Surrogate-model predictions for real and hypothetical materials (not first-principles results)

Q: What does ML-r2SCAN with HSE06's shift give for melt-quenched amorphous Al0.42Zr0.34Hf0.24O1.151N0.426 (remark: a learned potential made the glass; this method failed a lab check)?
A: The estimated Tauc gap is 3.8 eV.

Task: estimate the ML-r2SCAN with HSE06's shift result for amorphous Sb41Si27Al19In13 oxide (remark: a learned potential made the glass; this method failed a lab check).
Answer: estimated Tauc gap 3.6 eV

Task: estimate the ML-r2SCAN with HSE06's shift result for melt-quenched amorphous 85GeO2·15ZrO2 (remark: a learned potential made the glass; this method failed a lab check).
Answer: estimated Tauc gap 5.0 eV

Task: estimate the ML-r2SCAN with HSE06's shift result for amorphous Sn55Sr37Ni8 oxide (remark: a learned potential made the glass; this method failed a lab check).
Answer: estimated Tauc gap 3.0 eV